IIRC the ML-estimated highest zone-centre phonon frequency of CsPSe3 is around 59 meV.
In what follows, the ML-estimated highest phonon frequency ω_max of Si0.98Ga0.02 is taken as 540 cm⁻¹.
CsCr4.3B0.7S8 / ML-estimated highest phonon frequency ω_max / 550 cm^-1